Formula  Space group  System  Functional  Ionisation energy [eV]
sodium tetrachloroindate(100) surface  P21/c, monoclinic  from the bulk band edges  ML-r2SCAN+rVV10  8.18
GaNbO6W(061) surface  Cmmm, orthorhombic  from the bulk band edges  ML-HSE  5.70
CeBeSc2N4  Cmcm  (001) surface, from the bulk band edges  ML-HSE  4.10
Tl2CdGeO4  I-42m  (110) surface, from the bulk band edges  ML-HSE  5.08
AlO9V3(100) surface  P21/c, monoclinic  from the bulk band edges  ML-r²SCAN  8.85
Se7TeZn8(210) surface  F-43m, cubic  from the bulk band edges  ML-HSE  6.08
Sc3AsO6  P21/c  (101) surface, from the bulk band edges  ML-HSE  6.10
Ca2Ce4O15Y3(011) surface  P-1, triclinic  from the bulk band edges  ML-r²SCAN  6.04
platinum difluoride(101) surface  P212121, orthorhombic  from the bulk band edges  ML-r2SCAN+rVV10  6.88
In2S2Te2Zn(-111) surface  P1, triclinic  from the bulk band edges  ML-r2SCAN+rVV10  5.93
CaCuV2O7  P21/c  (001) surface, from the bulk band edges  ML-r²SCAN  6.89
As4Na8NbO24V3(010) surface  P21, monoclinic  from the bulk band edges  ML-HSE  7.70
RbP5  Pmc21  (010) surface, from the bulk band edges  ML-HSE  3.71
TiSiO4  I41/a  (101) surface, from the bulk band edges  ML-r²SCAN  7.67
As4GaK(001) surface  Pnma, orthorhombic  from the bulk band edges  ML-HSE  3.85
Ge3O8Pb(010) surface  Cmmm, orthorhombic  from the bulk band edges  ML-HSE  8.87
BaPdTe(103) surface  I41md, tetragonal  from the bulk band edges  ML-r²SCAN  3.40
Sr3Ti2O7  I4/mmm  (100) surface, from the bulk band edges  ML-r²SCAN  4.79
La2O9Ti3(010) surface  P21, monoclinic  from the bulk band edges  ML-r²SCAN  6.58
OSSr(112) surface  I4/mmm, tetragonal  from the bulk band edges  ML-HSE  4.49
Ga3Hg2Li3O24Si6Ti2(01-11) surface  P3, trigonal  from the bulk band edges  ML-HSE  8.47
C3H13CaO11P(30-1) surface  P21, monoclinic  from the bulk band edges  ML-r²SCAN  6.88
LiNa2NbO12Si4(100) surface  P21, monoclinic  from the bulk band edges  ML-HSE  7.89
S3SnZr(100) surface  Pnma, orthorhombic  from the bulk band edges  ML-r2SCAN+rVV10  5.33